Surrogate-model predictions for materials that may not exist (not first-principles results).

We ran ML-r²SCAN on Ru<sub>2</sub>Sr<sub>2</sub>Si (C2/c, no. 15) and found that its imaginary part of the interband dielectric function at 5 eV is 5.21.
When SnZn<sub>2</sub>AuHf (Imm2, no. 44) is calculated with ML-r²SCAN, the imaginary part of the interband dielectric function at 5 eV is 8.7.
When Ni<sub>6</sub>Mg<sub>4</sub>Hf<sub>15</sub>Ge<sub>20</sub> (Cmcm, no. 63) is calculated with ML-r²SCAN, the imaginary part of the interband dielectric function at 5 eV is 12.1.
We ran ML-r²SCAN on Al12CuGe3Mo4 (R3) and found that its imaginary part of the interband dielectric function at 5 eV is 16.0.
We ran ML-r²SCAN on Ba2CuNi (P4/mmm) and found that its imaginary part of the interband dielectric function at 5 eV is 2.74.
When CuFeAl (Imma, no. 74) is calculated with ML-r²SCAN, the imaginary part of the interband dielectric function at 5 eV is 7.94.
When Zr3Pd7O4 (C2/m) is calculated with ML-r²SCAN, the imaginary part of the interband dielectric function at 5 eV is 6.84.
We ran ML-r²SCAN on CuPd<sub>4</sub>Hf (Cmmm, no. 65) and found that its imaginary part of the interband dielectric function at 5 eV is 8.19.
When Pt<sub>4</sub>Y<sub>3</sub>Si<sub>4</sub> (Immm, no. 71) is calculated with ML-r²SCAN, the imaginary part of the interband dielectric function at 5 eV is 8.45.
When Sr3MgGa2 (Cmmm) is calculated with ML-r²SCAN, the imaginary part of the interband dielectric function at 5 eV is 3.24.
When Mo3Zn2 (P42/mnm) is calculated with ML-r²SCAN, the imaginary part of the interband dielectric function at 5 eV is 11.4.
When WPt<sub>5</sub>Sr<sub>2</sub> (Pbam, no. 55) is calculated with ML-r²SCAN, the imaginary part of the interband dielectric function at 5 eV is 7.03.
When Sr<sub>2</sub>La<sub>6</sub>Ti<sub>3</sub>Sb<sub>4</sub>Au (Amm2, no. 38) is calculated with ML-r2SCAN+rVV10, the imaginary part of the interband dielectric function at 5 eV is 7.78.
We ran ML-r²SCAN on Zr<sub>4</sub>ZnN<sub>2</sub>S (P-6m2, no. 187) and found that its imaginary part of the interband dielectric function at 5 eV is 6.45.
We ran ML-r2SCAN+rVV10 on Er2TeSe (I41/amd) and found that its imaginary part of the interband dielectric function at 5 eV is 7.97.
We ran ML-r²SCAN on AgPtScCa (P4mm, no. 99) and found that its imaginary part of the interband dielectric function at 5 eV is 7.61.
We ran ML-r²SCAN on Ba3Zn3In8 (Immm) and found that its imaginary part of the interband dielectric function at 5 eV is 3.68.
We ran ML-r²SCAN on Sr2In2Si (C2/m) and found that its imaginary part of the interband dielectric function at 5 eV is 4.85.
When ZrAu<sub>3</sub>Sr (P4/nmm, no. 129) is calculated with ML-r²SCAN, the imaginary part of the interband dielectric function at 5 eV is 6.80.
When GaCr<sub>2</sub>Ca<sub>4</sub>Si<sub>5</sub> (P-6m2, no. 187) is calculated with ML-r²SCAN, the imaginary part of the interband dielectric function at 5 eV is 7.77.
When WAs (P-6m2, no. 187) is calculated with ML-r²SCAN, the imaginary part of the interband dielectric function at 5 eV is 16.3.
We ran ML-r²SCAN on AuAlCu (P21/c) and found that its imaginary part of the interband dielectric function at 5 eV is 5.32.
When Al<sub>4</sub>Pd<sub>5</sub>Fe (P4/mmm, no. 123) is calculated with ML-r²SCAN, the imaginary part of the interband dielectric function at 5 eV is 6.20.
When Ga<sub>4</sub>Zn<sub>2</sub>RuSr (R-3m, no. 166) is calculated with ML-r²SCAN, the imaginary part of the interband dielectric function at 5 eV is 8.11.
When Ca5Rh2Co (I4/mcm) is calculated with ML-r²SCAN, the imaginary part of the interband dielectric function at 5 eV is 3.35.
We ran ML-r²SCAN on AuPd<sub>4</sub>Y<sub>5</sub> (P4/mmm, no. 123) and found that its imaginary part of the interband dielectric function at 5 eV is 10.3.
When Pt<sub>4</sub>Cu<sub>2</sub>Zn<sub>5</sub>TiPu (I4/mcm, no. 140) is calculated with ML-r²SCAN, the imaginary part of the interband dielectric function at 5 eV is 7.59.
When ZnV<sub>2</sub>Ti<sub>4</sub>Mg (F-43m, no. 216) is calculated with ML-r²SCAN, the imaginary part of the interband dielectric function at 5 eV is 6.25.
We ran ML-r²SCAN on MnTa<sub>3</sub> (Immm, no. 71) and found that its imaginary part of the interband dielectric function at 5 eV is 13.4.
We ran ML-r²SCAN on InGaCuPd (P4mm, no. 99) and found that its imaginary part of the interband dielectric function at 5 eV is 6.49.
We ran ML-r²SCAN on Ga<sub>3</sub>Pt<sub>4</sub>CaBa<sub>2</sub> (P-4m2, no. 115) and found that its imaginary part of the interband dielectric function at 5 eV is 5.68.
When Ba2SrCaNi (P4/mmm) is calculated with ML-r²SCAN, the imaginary part of the interband dielectric function at 5 eV is 1.70.